Note: every value here is a machine-learned estimate of the named method's result; none was calculated or measured. Some random noise has been added.

At the surrogate HSE06 level, the complex binding energy (sum of the two neutral formation energies minus that of the neutral pair) for an interstitial Al atom and the Ca_Ge substitutional defect on neighbouring sites in Ge is about 2.17 eV.
System: a defect pair in Si (Fd-3m) with Mo at an interstitial site next to the Al_Si substitutional defect; functional: surrogate HSE06; binding energy (cost of moving the two defects far apart, all species neutral): 2.1 eV.
Estimated complex binding energy (sum of the two neutral formation energies minus that of the neutral pair) for the Fe interstitial adjacent to interstitial H in rutile SnO2 (surrogate HSE06): about 0.20 eV.
Method: surrogate r2SCAN; property: separation energy per unit area (after relaxation, impurity kept on the side that minimizes the energy); structure: Re(0001) bonded to Mo2N(001) (anti-anatase structure) with 0.60 ML of S in between (remark: not checked against measurements); value: 0.94 J/m2.
Going by surrogate HSE06, the binding energy for one La atom in place of a host Ti atom and the Au_Ti substitutional defect side by side in rutile TiO2 (remark: all defects neutral) should be about 0.2 eV.
